Ni$_{2}$ZnO$_{3}$ (space group P$\bar{3}$m1, #164)
functional: ML-DFT (r2SCAN)
estimated bandgap energy: 2.07 eV

Pb(C$_{2}$H$_{3}$O$_{2}$)$_{2}$·2H$_{2}$O (space group C2/c, #15)
functional: ML-r2SCAN+rVV10
estimated bandgap energy: 4.72 eV

ZnWF6 (space group C2/m)
functional: ML-r2SCAN+U+rVV10
estimated bandgap energy: 2.17 eV

C6H13O3PSe (space group P-1)
functional: ML-DFT (r2SCAN)
estimated bandgap energy: 4.17 eV

Ca$_{2}$InAsSO$_{5}$ (space group P2$_{1}$/m, #11)
functional: ML-r2SCAN+rVV10
estimated bandgap energy: 2.03 eV

CsZr$_{2}$N$_{3}$ (space group I4/mmm, #139)
functional: ML-r2SCANh
estimated bandgap energy: 2.07 eV

BaAl2Se4 (space group I422)
functional: ML-DFT (r2SCAN)
estimated bandgap energy: 3.54 eV

TlSbP$_{2}$S$_{6}$ (space group P2$_{1}$, #4)
functional: ML-r2SCAN+rVV10
estimated bandgap energy: 2.22 eV

Hf3Zn2Al (space group P4/mmm)
functional: ML-DFT (r2SCAN)
estimated bandgap energy: 0.00 eV

LaCaNi (space group Cmcm, #63)
functional: ML-DFT (r2SCAN)
estimated bandgap energy: 0.00 eV

Hg$_{2}$BiSb$_{3}$O$_{8}$ (space group P3m1, #156)
functional: ML-r2SCAN+rVV10
estimated bandgap energy: 1.58 eV

Pu$_{5}$InS$_{6}$ (space group C2/m, #12)
functional: ML-DFT (r2SCAN)
estimated bandgap energy: 0.00 eV

ordered HfTa$_{0.5}$Nb$_{7.5}$Ru$_{6}$ (space group R$\bar{3}$m, #166)
functional: ML-DFT (r2SCAN)
estimated bandgap energy: 0.00 eV

Sr$_{3}$Cu$_{3}$(AsO$_{4}$)$_{4}$ (space group C2, #5)
functional: ML-r2SCAN+U
estimated bandgap energy: 2.25 eV

YPd$_{5}$S (space group P4/mmm, #123)
functional: ML-DFT (r2SCAN)
estimated bandgap energy: 0.00 eV

ScMgCuGa (space group F$\bar{4}$3m, #216)
functional: ML-DFT (r2SCAN)
estimated bandgap energy: 0.00 eV